Machine-learning estimates for materials that may not exist

ML-r2SCAN+rVV10 predicts that CuTe4Au7Br12 [I-4] has a hole effective mass mh* of 6 m₀. ML-r²SCAN predicts that orthorhombic Br5 Ca1 Li1 [Pnma, no. 62] has a total (electronic + ionic) dielectric constant of 15. ML-r²SCAN predicts that amorphous B-Mg-Al-O (cation ratio B:Mg:Al = 71:22:7) (remark: a learned potential made the glass) has a zero-frequency dielectric constant of 5.2. ML-r2SCAN+rVV10 gives AlGa5Se8 [C2] a G-modulus of 22 GPa. ML-r²SCAN predicts that cubic Be3 Mg1 Se4 [P-43m, no. 215] has a total (electronic + ionic) dielectric constant of 8. ML-r2SCAN+rVV10 with HSE06 band edges gives the HfO2 (001) (P4_2/nmc)/LaScO3 (001) (Pnma) interface a VBO (film − the substrate) of -0.5 eV. ML-r2SCAN+rVV10 predicts that Bi2OS2 (001) (P4/nmm) on C (111) (Fd-3m) (remark: this method failed a lab check) has a work of separation of 2.6 J m-2. an ML model of a dielectric-dependent hybrid with spin–orbit coupling gives a KNbO3/KSb0.75Nb0.25O3 heterostructure on a (001) SrTiO3 substrate (remark: this method failed a lab check) a CBO (second layer − the first layer) of 0.2 eV.